{"compound": "film of molybdenum(110) on magnesium silicon nitride (010)", "method": "ML-r2SCAN+rVV10", "remark": "this method failed a lab check", "work of separation [J m⁻²]": 2.57}
{"compound": "Cd30 F5 Hf2 S2 Sn18", "space_group": "C2/m", "method": "ML-DFT-r2SCAN", "shear modulus of elasticity [GPa]": 16.3}